Estimates for ideal, clean interfaces

crystal & functional & remark & work of separation [J/m²] \\
\hline
Im-3m V(100) on Pnnm PtO2(010) & ML-predicted r2SCAN+rVV10 & this method failed a lab check: work of separation & 7.1 \\
cubic SrHg(100)/fluorite-type PtIn$_2$(111) & ML-predicted r2SCAN+rVV10 & - & 1.7 \\
C15 YPt$_2$(111)/monoclinic Ta$_2$O$_5$(100) & ML-predicted r2SCAN+rVV10 & this method failed a lab check: work of separation & 2.3 \\
rock-salt PaAs(100)/orthorhombic Cu$_3$Ge(001) & ML-predicted r2SCAN+rVV10 & - & 2.1 \\
hcp Er(0001)/fcc Pt(110) & ML-predicted r2SCAN+rVV10 & - & 5.7 \\
R-3m Ca2Pt3O8(0001) on P63/mmc K3Bi(10-10) & ML-predicted r2SCAN+rVV10 & - & 1.2 \\
P-4m2 AlInP2(001) [zincblende (100)] on P-4m2 AlInAs2(001) [zincblende (100)] & ML-predicted r2SCAN+rVV10 & - & 1.2 \\
P4/mmm NbIr(101) on Fm-3m K2Te(110) & ML-predicted r2SCAN+rVV10 & this method failed a lab check: work of separation & 1 \\
β-Mo$_2$N(001)/cubic YPt$_3$(111) & ML-predicted r2SCAN+rVV10 & - & 3.2 \\
monoclinic MoO$_2$(010)/orthorhombic InGaN$_2$(010) [wurtzite (10-10)] & ML-predicted r2SCAN+rVV10 & this method failed a lab check: work of separation & 1.5 \\
C15 MgCu$_2$(100)/B2 HoMg(100) & ML-predicted r2SCAN+rVV10 & - & 2.7 \\
rhombohedral Ba$_3$W$_2$O$_9$(01$\bar{1}$2)/orthorhombic Ca$_2$Si(011) & ML-predicted r2SCAN+rVV10 & - & 0.9 \\
D03 LaMg$_3$(110)/orthorhombic RuP$_2$(010) & ML-predicted r2SCAN+rVV10 & this method failed a lab check: work of separation & 2.6 \\
C15 HfMo$_2$(100)/tetragonal HfH$_2$(101) & ML-predicted r2SCAN+rVV10 & - & 3.2 \\
rhombohedral NdAlO$_3$(10$\bar{1}$4)/eulytite-type Bi$_4$Ge$_3$O$_{12}$(110) & ML-predicted r2SCAN+rVV10 & - & 1.5 \\
hexagonal HfB$_2$(11$\bar{2}$0)/orthorhombic BaSiO$_3$(001) & ML-predicted r2SCAN+rVV10 & this method failed a lab check: work of separation & 1.8 \\
P63/mcm Zr5Ge3(0001) on I222 Ag2BaSnS4(100) & ML-predicted r2SCAN+rVV10 & this method failed a lab check: work of separation & 2.3 \\
monoclinic Te$_2$O$_5$(001)/orthorhombic BaSiO$_3$(001) & ML-predicted r2SCAN+rVV10 & - & 0.9 \\
film of Y(0001) on N-terminated tungsten carbide-structured TaN(10$\bar{1}$2) & ML-predicted r2SCAN+rVV10 & this method has passed no lab check, and failed one on pairs that react & 3.9 \\
Pm-3m TaIr3(100) on Fd-3m LaPt2(111) & ML-predicted r2SCAN+rVV10 & - & 4.2 \\
orthorhombic NbB(010)/fcc Cu(100) & ML-predicted r2SCAN+rVV10 & - & 3.7 \\
monoclinic TaTe$_2$(20$\bar{1}$)/tetragonal CuMnAs(100) & ML-predicted r2SCAN+rVV10 & - & 1 \\
fcc Co(100)/rhombohedral GeTe(11$\bar{2}$0) & ML-predicted r2SCAN+rVV10 & this method failed a lab check: work of separation & 2.2 \\
orthorhombic BiF$_3$(010)/hexagonal GaN(10$\bar{1}$0) & ML-predicted r2SCAN+rVV10 & - & 1.1 \\
hexagonal Hf$_5$Si$_3$(10$\bar{1}$0)/tetragonal CoPt(101) & ML-predicted r2SCAN+rVV10 & - & 4.5 \\
orthorhombic IrSi(101)/hexagonal Pd$_2$Si(10$\bar{1}$0) & ML-predicted r2SCAN+rVV10 & - & 3.3 \\
hexagonal FeSn(0001)/α-GaGeTe(0001) & ML-predicted r2SCAN+rVV10 & this method failed a lab check: work of separation & 0.5 \\
delafossite PtCoO$_2$(0001)/hexagonal Sr$_3$GaN$_3$(0001) & ML-predicted r2SCAN+rVV10 & this method failed a lab check: work of separation & 3.1 \\
film of Tl(0001) on B-terminated Mo$_2$B(001) & ML-predicted r2SCAN+rVV10 & this method has passed no lab check, and failed one on pairs that react & 1.6 \\
R-3m PdCoO2(01-12) on Fm-3m NaBr(100) & ML-predicted r2SCAN+rVV10 & this method failed a lab check: work of separation & 0.5 \\
PbFCl-type NdSF(001)/cubic MgSe$_2$(100) & ML-predicted r2SCAN+rVV10 & - & 0.6 \\
rhombohedral SrSn$_2$As$_2$(0001)/tetragonal CuAl$_2$(110) & ML-predicted r2SCAN+rVV10 & - & 0.9 \\